Surrogate-model predictions

With surrogate r2SCAN+rVV10, we obtain for Zn (0001)/TiAl-terminated Ti<sub>3</sub>AlC (111) (remark: this method has passed no lab check, and failed one on pairs that react) a work of separation of 2.73 J/m^2. With surrogate r2SCAN+rVV10, we obtain for a Pm-3m LaZn (100)/I-4 Cu<sub>2</sub>ZnSnS<sub>4</sub> (100) junction (remark: this method failed a lab check: work of separation) a work of separation of 2.95 J/m^2. With surrogate r2SCAN+rVV10, we obtain for a P6<sub>3</sub>/mmc NiAs (10-11)/P6/mmm MgB<sub>2</sub> (10-11) junction a work of separation of 2.42 J/m^2. With surrogate r2SCAN+rVV10, we obtain for a Pm-3m RuAl (110)/R3m InSe (0001) junction (remark: this method failed a lab check: work of separation) a work of separation of 0.98 J/m^2.